Neural-network predictions for possibly hypothetical materials.

Formula  Method  Remark  Result
AlP0.9375As0.0625/MgSe0.0625S0.9375 heterojunction, strained to AlP0.8125Sb0.1875 (001)  ML-HSE06+SOC  this method failed a lab check  conduction band offset of MgS0.9375Se0.0625 with respect to AlAs0.0625P0.9375 0.6 eV
CdS0.0625Se0.9375/Cd0.625Mg0.375S on GaAs(001)  ML-HSE06+SOC  this method failed a lab check  conduction band offset of Cd0.625Mg0.375S with respect to CdS0.0625Se0.9375 0.5 eV